Estimated by a model fitted to DFT

surrogate HSE06 run on 4H-SiC, Be_Si-Ni_i complex (remark: shallow levels aren't counted) finished: E(-1/-2) − E_VBM = 2.23 eV
ML-predicted HSE06 run on h-BN (P63/mmc), first-neighbour pair formed by substitutional Na on the B site and one Si atom in place of a host N atom finished: binding energy (positive if they attract) (Na_B(0) + Si_N(+2) → Na_B–Si_N(+2)) = 6.38 eV
ML-HSE06 run on zinc-blende CdTe (F-43m), As on Te's site next to S on Te's site finished: pair binding energy at total charge -1 = 0.07 eV
estimated r2SCAN run on Al2O3, Na_Al–V_Al pair, q = -5, corundum finished: migration barrier = 2.57 eV